Estimates for ideal, clean interfaces

ML-r²SCAN+rVV10 run on hexagonal Ru₇B₃(0001) on top of rhombohedral KSmS₂(0001) (remark: this method failed a lab check: work of separation) finished: work per unit area to separate the interface into two free surfaces = 0.62 J/m²
ML-r²SCAN+rVV10 run on cubic MgS(100) on top of monoclinic ZrO₂(110) finished: work per unit area to separate the interface into two free surfaces = 1.38 J/m²
ML-r²SCAN+rVV10 run on tetragonal Pd₄Se(100) on top of TiO₂(101) (I4₁/amd) (remark: this method failed a lab check: work of separation) finished: work per unit area to separate the interface into two free surfaces = 1.04 J/m²
ML-r²SCAN+rVV10 run on Cmcm YGe3(001) on P-6m2 NbN(10-10) finished: work per unit area to separate the interface into two free surfaces = 1.56 J/m²
ML-r²SCAN+rVV10 run on hexagonal AuSn(101̄1) on top of cubic MnO(100) (remark: this method failed a lab check: work of separation) finished: work per unit area to separate the interface into two free surfaces = 1.02 J/m²
ML-r²SCAN+rVV10 run on R-3m NiCl2(0001) on I-42d CuBSe2(110) finished: work per unit area to separate the interface into two free surfaces = 0.24 J/m²
ML-r²SCAN+rVV10 run on tetragonal CoPt(001) on top of tetragonal ZnGeP₂(110) (remark: this method failed a lab check: work of separation) finished: work per unit area to separate the interface into two free surfaces = 3.43 J/m²
ML-r²SCAN+rVV10 run on I4/mmm ZrAl3(101) on Fm-3m Au(111) finished: work per unit area to separate the interface into two free surfaces = 3.11 J/m²
ML-r²SCAN+rVV10 run on hexagonal WC(101̄0) on top of rhombohedral InF₃(112̄0) (remark: this method failed a lab check: work of separation) finished: work per unit area to separate the interface into two free surfaces = 0.72 J/m²
ML-r²SCAN+rVV10 run on tetragonal TiAlN₂(001) [rock salt (100)] on top of hexagonal YCuO₂(112̄2) (remark: this method failed a lab check: work of separation) finished: work per unit area to separate the interface into two free surfaces = 2.03 J/m²
ML-r²SCAN+rVV10 run on R-3m Bi2Te2S(0001) on Fddd RuGa2(001) finished: work per unit area to separate the interface into two free surfaces = 0.84 J/m²
ML-r²SCAN+rVV10 run on trigonal Ag₂F(011̄1) on top of stannite Ag₂ZnSnS₄(001) (remark: this method failed a lab check: work of separation) finished: work per unit area to separate the interface into two free surfaces = 0.75 J/m²
ML-r²SCAN+rVV10 run on P4/nmm Ta2Se(001) on I-4 Cu2ZnSnS4(100) (remark: this method failed a lab check: work of separation) finished: work per unit area to separate the interface into two free surfaces = 0.24 J/m²
ML-r²SCAN+rVV10 run on trigonal Ti₂O(101̄0) on top of rhombohedral Ni₃C(011̄2) finished: work per unit area to separate the interface into two free surfaces = 5.05 J/m²
ML-r²SCAN+rVV10 run on orthorhombic Ag₃Sn(100) on top of orthorhombic Pd₃Te₂(010) finished: work per unit area to separate the interface into two free surfaces = 1.7 J/m²
ML-r²SCAN+rVV10 run on tetragonal MoO₂(101) on top of monoclinic ScAl₃N₄(010) [wurtzite (11-20)] (remark: this method failed a lab check: work of separation) finished: work per unit area to separate the interface into two free surfaces = 3.1 J/m²
ML-r²SCAN+rVV10 run on I-42d CuBS2(101) on R-3c Ga2O3(01-12) finished: work per unit area to separate the interface into two free surfaces = 0.91 J/m²
ML-r²SCAN+rVV10 run on hexagonal NbAu₂(101̄0) on top of orthorhombic PdGe(011) finished: work per unit area to separate the interface into two free surfaces = 3.39 J/m²
ML-r²SCAN+rVV10 run on fcc Rh(111) on top of cubic SrF₂(111) (remark: this method failed a lab check: work of separation) finished: work per unit area to separate the interface into two free surfaces = 0.61 J/m²
ML-r²SCAN+rVV10 run on L12 NbIr₃(111) on top of TiO₂(101) (P4₂/mnm) (remark: this method failed a lab check: work of separation) finished: work per unit area to separate the interface into two free surfaces = 2.32 J/m²
ML-r²SCAN+rVV10 run on hexagonal NbSi₂(101̄0) on top of CsCl-type LiTl(100) finished: work per unit area to separate the interface into two free surfaces = 1.93 J/m²
ML-r²SCAN+rVV10 run on F-43m NiMnSb(111) on I4/mmm Gd2BiO2(101) finished: work per unit area to separate the interface into two free surfaces = 2.12 J/m²
ML-r²SCAN+rVV10 run on orthorhombic V₂B₃(010) on top of cubic LaPd₃(100) finished: work per unit area to separate the interface into two free surfaces = 4.93 J/m²
ML-r²SCAN+rVV10 run on cubic ScS(100) on top of hexagonal YCu₅(0001) finished: work per unit area to separate the interface into two free surfaces = 1.45 J/m²